Estimates, from a fitted model

Columns: ML-estimated transverse velocity [km s⁻¹]; ML-estimated Debye θ [K]; ML-estimated mean atomic volume [Å^3]; ML-estimated Young's modulus E [GPa]; ML-estimated formation enthalpy [eV/atom]
BaCuSb: 2.30 250 29 76 -0.75
Ga₀.₀₈Ge₀.₉₂Cu₂Se₃: 2.02 240 22 55 -0.31
Ca3GeW3O7: 3.02 400 12.7 179 -2.27
Gd₂MgSi₂: 3.10 350 22 133 -0.74
BeCo₂Sb₂Ti: 3.05 380 15.9 167 -0.42
Al₃As₄Cs₅: 1.53 150 34 24.2 -0.62